Neural-network predictions for materials that may not exist (not calculations)

With ML-r²SCAN+rVV10, we obtain for a silver (001) coating on molybdenum monocarbide (10$\bar{1}$1) (remark: this method failed a lab check) a work of separation of 2.33 J/m².

Calculations on an aluminum (001) coating on Ti-terminated Ti$_2$SC (0001) with ML-r²SCAN+rVV10 (remark: this method failed a lab check) yield a work of separation of 3.85 J/m².

Calculations on a niobium (110) coating on cobalt disilicide (111) with ML-r²SCAN+rVV10 (remark: this method failed a lab check) yield a work of separation of 4.37 J/m².

With ML-r²SCAN+rVV10, we obtain for a CuAu (101) coating on corundum-type alumina (11$\bar{2}$0) (remark: this method failed a lab check) a work of separation of 0.97 J/m².

With ML-r²SCAN+rVV10, we obtain for a gold (001) coating on N-terminated Ti$_3$AlN (111) (remark: this method failed a lab check) a work of separation of 2.79 J/m².

Calculations on a molybdenum (110) coating on Al-terminated Nb$_2$AlC (0001) with ML-r²SCAN+rVV10 (remark: this method failed a lab check) yield a work of separation of 4.45 J/m².

With ML-r²SCAN+rVV10, we obtain for a rhenium (0001) coating on C-terminated Ti$_3$AlC (111) (remark: this method failed a lab check) a work of separation of 5.31 J/m².

Calculations on a thallium (0001) coating on C-terminated Ti$_3$AlC (111) with ML-r²SCAN+rVV10 (remark: this method failed a lab check) yield a work of separation of 1.58 J/m².

Calculations on a bismuth (0001) coating on gallium phosphate (01$\bar{1}$2) with ML-r²SCAN+rVV10 (remark: this method failed a lab check) yield a work of separation of 0.32 J/m².

Calculations on a tungsten (110) coating on tin monoxide (001) with ML-r²SCAN+rVV10 (remark: this method failed a lab check) yield a work of separation of 1.85 J/m².

With ML-r²SCAN+rVV10, we obtain for a zirconium (0001) coating on lanthanum oxyorthosilicate ($\bar{1}$01) (remark: this method failed a lab check) a work of separation of 1.64 J/m².

With ML-r²SCAN+rVV10, we obtain for a tin (100) coating on rhenium trioxide (110) (remark: this method failed a lab check) a work of separation of 0.63 J/m².

With ML-r²SCAN+rVV10, we obtain for an aluminum (111) coating on TaN-terminated ditantalum nitride ($\bar{1}$2$\bar{1}$1) (remark: this method failed a lab check) a work of separation of 3.12 J/m².

Calculations on a CuZn (110) coating on N-terminated Ti$_3$AlN (001) with ML-r²SCAN+rVV10 (remark: this method failed a lab check) yield a work of separation of 2.44 J/m².

With ML-r²SCAN+rVV10, we obtain for Ca(111) on Nb2O5(100) (B-type pentoxide structure) (remark: this method failed a lab check) a work of separation of 2.87 J/m².

Calculations on a scandium (0001) coating on dimolybdenum nitride (101) with ML-r²SCAN+rVV10 (remark: this method failed a lab check) yield a work of separation of 4.43 J/m².

With ML-r²SCAN+rVV10, we obtain for Co(0001) on CaWO4(112) (scheelite structure) (remark: this method failed a lab check) a work of separation of 0.83 J/m².

Calculations on Cr(110) on BaWO4(101) (scheelite structure) with ML-r²SCAN+rVV10 (remark: this method failed a lab check) yield a work of separation of 0.74 J/m².

Calculations on Li(110) on Ca-ended CaZrO3(010) (orthorhombic perovskite structure) with ML-r²SCAN+rVV10 (remark: this method failed a lab check) yield a work of separation of 0.99 J/m².

Calculations on a molybdenum (110) coating on Ti-terminated Ti$_2$AlC (0001) with ML-r²SCAN+rVV10 (remark: this method failed a lab check) yield a work of separation of 5.19 J/m².

With ML-r²SCAN+rVV10, we obtain for Pb(111) on NbB(111) (CrB structure) (remark: this method failed a lab check) a work of separation of 1.86 J/m².

Calculations on a bismuth (0001) coating on PdCoO$_2$ (01$\bar{1}$2) with ML-r²SCAN+rVV10 (remark: this method failed a lab check) yield a work of separation of 0.84 J/m².

Calculations on Zn(0001) on TiSi2(010) (C54 structure) with ML-r²SCAN+rVV10 (remark: this method failed a lab check) yield a work of separation of 1.84 J/m².

With ML-r²SCAN+rVV10, we obtain for an iridium (001) coating on potassium bromide (001) (remark: this method failed a lab check) a work of separation of 0.61 J/m².

Calculations on a nickel (111) coating on divanadium carbide (111) with ML-r²SCAN+rVV10 (remark: this method failed a lab check) yield a work of separation of 4.03 J/m².

Calculations on Ga(010) on Pb-ended PbTiO3(100) (tetragonal perovskite structure) with ML-r²SCAN+rVV10 (remark: this method failed a lab check) yield a work of separation of 0.58 J/m².

Calculations on Re(0001) on InTaO4(010) (wolframite structure) with ML-r²SCAN+rVV10 (remark: this method failed a lab check) yield a work of separation of 1.81 J/m².

With ML-r²SCAN+rVV10, we obtain for a platinum (111) coating on Ru-terminated ruthenium monosilicide (111) (remark: this method failed a lab check) a work of separation of 3.97 J/m².

With ML-r²SCAN+rVV10, we obtain for an iron (110) coating on strontium oxide (110) (remark: this method failed a lab check) a work of separation of 1.71 J/m².

With ML-r²SCAN+rVV10, we obtain for a strontium (001) coating on B-terminated hafnium diboride (0001) (remark: this method failed a lab check) a work of separation of 3.17 J/m².

With ML-r²SCAN+rVV10, we obtain for a titanium nitride (001) coating on O-terminated PtCoO$_2$ (0001) (remark: this method failed a lab check) a work of separation of 2.96 J/m².

Calculations on a beryllium (0001) coating on lanthanum scandate (100) with ML-r²SCAN+rVV10 (remark: this method failed a lab check) yield a work of separation of 1.45 J/m².